## Li5Tb3Sm2O10 (P-421m)
ML-DFT (r2SCAN) results
bulk modulus under hydrostatic loading: 117 GPa

## S3Se (C2/m)
ML-r2SCAN+rVV10 results
bulk modulus under hydrostatic loading: 13 GPa

## Y3Zn2In4 (C2/m)
ML-DFT (r2SCAN) results
bulk modulus under hydrostatic loading: 66 GPa

## TiTaSn4 (C2/m)
ML-DFT (r2SCAN) results
bulk modulus under hydrostatic loading: 97 GPa